Calculated results with some random noise added

The V_Al-V_O complex in sapphire (Al2O3) was studied in approximate HSE06 (remark: v_Al–v_O(+3) can rearrange into a lower defect; the host may rearrange around v_Al–v_O(+3); v_Al(+3) can rearrange into a lower defect; the host may rearrange around v_Al(+3); v_Al can rearrange into a lower defect), where its binding energy for E_F pinned at the valence band's top equals 0.56 eV.
Within approximate HSE06, the Sr_Hf-Li_i complex in monoclinic HfO2 (remark: the host may rearrange around Sr_Hf–Li_i(+2); a lower state of Sr_Hf–Li_i(+2) may be missing; the host may rearrange around Sr_Hf–Li_i(+1)) is found to have a +2/+1 level, VBM-referenced of 0.86 eV.
C on Si's site next to interstitial Cl in silicon was studied in approximate HSE06 (remark: the host may rearrange around C_Si–Cl_i(0)), where its binding energy for all-neutral constituents equals 0.73 eV.
The F_i-F_i pair in 4H-SiC was studied in approximate HSE06 (remark: the host may rearrange around F_i–F_i(+2)), where its +2/0 level relative to the VBM equals 0.96 eV.
Within approximate HSE06, the Al_Si-H_i complex in quartz (SiO2) (space group P3221) (remark: Al_Si–H_i(-2) is lower with its parts further apart) is found to have a binding energy (positive if they attract) (Al_Si(-1) + H_i(-1) → Al_Si–H_i(-2)) of -0.83 eV.